Machine-learning estimates, not calculations

## monoclinic HfO2 in P2_1/c, Ti at the Hf position complexed with W at the Hf position (TiHf–WHf)
ML-estimated HSE06 results
remark: shallow levels aren't counted
E(2+/+) - E_VBM: 2.9 eV

## α-Al2O3, Si at the Al position complexed with Sr at the Al position (SiAl–SrAl)
surrogate HSE06 results
binding energy E_b for neutral pair from neutral constituents (positive means attraction): 7.2 eV

## TaC in Fm-3m, Mo migration by the vacancy mechanism, rock-salt, on C's site, paired with a vacancy of C
estimated r²SCAN results
migration barrier: 4.2 eV

## Si, substitutional Pt complexed with interstitial N (Pt_Si–N_i)
surrogate HSE06 results
binding energy E_b for Fermi level at the valence band maximum (positive means attraction): 0.87 eV

## MgO, La at the Mg position complexed with Sc at the Mg position (LaMg–ScMg)
ML-HSE06 results
remark: shallow levels aren't counted
E(+/0) - E_VBM: 6.09 eV

## AlN, C at the N position complexed with Mo at the Al position (CN–MoAl)
ML-estimated HSE06 results
binding energy E_b for (C_N-Mo_Al)× from C_N′ + Mo_Al• (positive means attraction): 1.46 eV

## ZnO, Na at the Zn position complexed with interstitial Co (Na_Zn–Co_i)
ML-predicted HSE06 results
binding energy E_b for (Na_Zn-Co_i)•• from Na_Zn′ + Co_i••• (positive means attraction): 1.94 eV

## La2O3 in P-3m1, v_O-mediated As_O diffusion, hexagonal, charge state +1
ML-r²SCAN results
migration barrier: 1.91 eV

## 4H-SiC, B at the C position complexed with interstitial F (B_C–F_i)
ML-HSE06 results
binding energy E_b for neutral pair from neutral constituents (positive means attraction): 3.18 eV

## monoclinic ZrO2 in P2_1/c, C at the O position complexed with Na at the Zr position (CO–NaZr)
ML-HSE06 results
binding energy E_b for (C_O-Na_Zr)× from C_O••• + Na_Zr′′′ (positive means attraction): 2.82 eV

## GaN, La at the Ga position complexed with Lu at the Ga position (LaGa–LuGa)
ML-predicted HSE06 results
binding energy E_b for (La_Ga-Lu_Ga)× from La_Ga× + Lu_Ga× (positive means attraction): -0.03 eV

## alpha-quartz SiO2 in P3_221, Fe at the Si position complexed with interstitial K (Fe_Si–K_i)
surrogate HSE06 results
binding energy E_b for neutral pair from neutral constituents (positive means attraction): 6.53 eV

## Y3Al5O12 in Ia-3d, B interstitial migration, garnet, charge state -1
ML-estimated r²SCAN results
migration barrier: 1.37 eV

## HfZrO4 in Pc, Ba on Zr's site next to a vacancy of Zr, an ordered alloy
ML-HSE06 results
remark: shallow levels aren't counted
E_CBM - E(2-/4-): 3.49 eV

## hafnon (HfSiO4), La at the Hf position complexed with Mo at the Hf position (LaHf–MoHf)
estimated HSE06 results
binding energy E_b for (La_Hf-Mo_Hf)′ from La_Hf′ + Mo_Hf× (positive means attraction): 0.09 eV

## c-In2O3, O antisite on the In site complexed with a missing In atom (OIn–VIn)
ML-estimated HSE06 results
binding energy E_b for (O_In-v_In)••• from O_In•• + v_In• (positive means attraction): 0.94 eV

## beta-Ga2O3, Nb at the Ga position complexed with Te at the O position (NbGa–TeO)
estimated HSE06 results
binding energy E_b for Fermi level in the middle of the gap (positive means attraction): 0.11 eV